Estimated by a model fitted to DFT

* SnSb<sub>2</sub>Te<sub>4</sub>(0001) with a Ge<sub>4</sub>As<sub>2</sub>Te<sub>7</sub>(0001) overlayer: ML-predicted r²SCAN+rVV10 interfacial work of separation 0.33 J/m²
* ZnFe<sub>2</sub>O<sub>4</sub>(110) with a LuPd(110) overlayer: ML-predicted r²SCAN+rVV10 (remark: this method failed a lab check: work of separation) interfacial work of separation 3 J/m²
* MgGeAs<sub>2</sub>(110) with a Co<sub>2</sub>AlSi<sub>2</sub>(0001) overlayer: ML-predicted r²SCAN+rVV10 (remark: this method failed a lab check: work of separation) interfacial work of separation 1.37 J/m²
* Sb<sub>2</sub>Se<sub>3</sub>(100) with a Sr<sub>2</sub>Ta<sub>2</sub>O<sub>7</sub>(010) overlayer: ML-predicted r²SCAN+rVV10 interfacial work of separation 0.25 J/m²
* Mo<sub>5</sub>Si<sub>3</sub>(101) with a Mn<sub>2</sub>Au(110) overlayer: ML-predicted r²SCAN+rVV10 interfacial work of separation 3.24 J/m²
* Ti<sub>2</sub>N(110) with a LiPd(10-11) overlayer: ML-predicted r²SCAN+rVV10 interfacial work of separation 3.04 J/m²
* monoclinic Al<sub>2</sub>O<sub>3</sub>(100) with a CaGa<sub>4</sub>O<sub>7</sub>(100) overlayer: ML-predicted r²SCAN+rVV10 interfacial work of separation 1.53 J/m²
* Zr<sub>3</sub>AlN(001) with a PrB<sub>6</sub>(111) overlayer: ML-predicted r²SCAN+rVV10 interfacial work of separation 2.51 J/m²
* ferroelectric orthorhombic ZrO<sub>2</sub>(210) with a CuAlS<sub>2</sub>(101) overlayer: ML-predicted r²SCAN+rVV10 interfacial work of separation 1.27 J/m²
* Mo<sub>2</sub>N(101) with a CrB<sub>4</sub>(001) overlayer: ML-predicted r²SCAN+rVV10 interfacial work of separation 5.69 J/m²
* BaPbO<sub>3</sub>(121) with a PdAs<sub>2</sub>(100) overlayer: ML-predicted r²SCAN+rVV10 (remark: this method failed a lab check: work of separation) interfacial work of separation 1.48 J/m²
* Ge<sub>4</sub>As<sub>2</sub>Te<sub>7</sub>(0001) with a MnS(100) overlayer: ML-predicted r²SCAN+rVV10 interfacial work of separation 0.43 J/m²
* SrS(100) with a ScSi(111) overlayer: ML-predicted r²SCAN+rVV10 (remark: this method failed a lab check: work of separation) interfacial work of separation 0.8 J/m²
* cubic CdSe(100) with a Ba<sub>3</sub>P<sub>4</sub>(110) overlayer: ML-predicted r²SCAN+rVV10 interfacial work of separation 0.87 J/m²
* rhombohedral BaSnF6(11-20) covered by cubic Ir(111): ML-predicted r²SCAN+rVV10 (remark: this method failed a lab check: work of separation) interfacial work of separation 0.45 J/m²
* CaZn<sub>2</sub>As<sub>2</sub>(10-11) with a perovskite CaSnO<sub>3</sub>(010) overlayer: ML-predicted r²SCAN+rVV10 interfacial work of separation 1.38 J/m²
* Pmmn Cu3Al(001) on Pmn21 Cu3PSe4(110): ML-predicted r²SCAN+rVV10 (remark: this method failed a lab check: work of separation) interfacial work of separation 1.05 J/m²
* Nb<sub>3</sub>Te(111) with a ScRh<sub>3</sub>(100) overlayer: ML-predicted r²SCAN+rVV10 interfacial work of separation 4.86 J/m²
* HoHg(110) with an Ir(111) overlayer: ML-predicted r²SCAN+rVV10 interfacial work of separation 3.8 J/m²
* Zr(0001) with a Mo<sub>2</sub>B(001) overlayer: ML-predicted r²SCAN+rVV10 interfacial work of separation 4.7 J/m²
* FePt(001) with a LaPd<sub>3</sub>(100) overlayer: ML-predicted r²SCAN+rVV10 interfacial work of separation 4.07 J/m²
* Ni<sub>3</sub>Si(100) with a TiRu(100) overlayer: ML-predicted r²SCAN+rVV10 interfacial work of separation 5.04 J/m²
* PaIr<sub>3</sub>(100) with an YbSi<sub>2</sub>(11-20) overlayer: ML-predicted r²SCAN+rVV10 interfacial work of separation 4.98 J/m²
* MoP(10-11) with a hexagonal NbN(10-10) overlayer: ML-predicted r²SCAN+rVV10 interfacial work of separation 2.78 J/m²